{"formula": "NbO5P", "sg": "Fmmm, no. 69", "xc": "ML-r2SCAN+U", "shear modulus [GPa]": 66}
{"formula": "bilayer HfTe3", "xc": "ML-r2SCAN+rVV10", "remark": "this method failed a lab check", "work of separation [J/m²]": 0.381}
{"formula": "WN/InP(110)", "xc": "ML-r²SCAN", "interface energy [J/m²]": -0.96}
{"formula": "Bi4Ni", "sg": "P4/nbm, no. 125", "xc": "ML-r2SCAN+rVV10", "predicted band gap [eV]": 0.00}
{"formula": "junction between β-AlIn0.25Ga0.75O3 and β-Al0.75In0.5Ga0.75O3 on a (001) β-Al0.25In0.25Ga1.5O3 substrate", "xc": "an ML model of a dielectric-dependent hybrid+SOC", "remark": "this method failed a lab check", "hole barrier from the first layer into the second [eV]": -0.20}
{"formula": "(MgO)0.479(HfO2)0.457(Al2O3)0.064 glass", "xc": "ML-r²SCAN", "remark": "a learned potential made the glass", "static dielectric constant": 14.5}
{"formula": "Pm-3m TmTl(100) on F-43m ZnS(110)", "xc": "ML-r2SCAN+rVV10 with HSE06 band edges", "remark": "this method failed a lab check; 4f levels left out", "electron barrier [eV]": 0.98}
{"formula": "N4TiZr2", "sg": "P21/m, no. 11", "case": "Si substituting for N", "xc": "ML-HSE", "remark": "further charges may be stable", "transition level above valence band (0/-1) [eV]": 1.45}